formula & symmetry & case & theory & remark & result \\
\hline
(100)-oriented monoclinic Ba$_{2}$Y(CO$_{3}$)$_{3}$F surface & P2$_{1}$/m, #11 & from the bulk band edges & ML-DFT-r2SCAN & - & valence band maximum below the vacuum level 6.06 eV \\
(001)-oriented monoclinic Cu$_{2}$HgSiS$_{2}$Se$_{2}$ surface & C2, #5 & from the bulk band edges & ML-DFT-HSE06 & - & valence band maximum below the vacuum level 5.42 eV \\
cubic ScSb (scandium antimonide) & Fm$\bar{3}$m, #225 & - & ML-DFT-r2SCAN & - & room-temperature resistivity 17.5 μΩ cm \\
orthorhombic TiP$_{2}$S$_{6}$(110)/cubic BeS(110) stack & - & - & ML-r2SCAN+rVV10 & this method failed a lab check & work of separation W$_{sep}$ 0.13 J/m^2 \\